Predictions of a model fitted to DFT (not simulated directly):

[ML-r2SCAN and r2SCAN+rVV10] Bi₃Dy₉K₁₃SbS₂₆ (R3m): total (electronic + ionic) dielectric constant = 17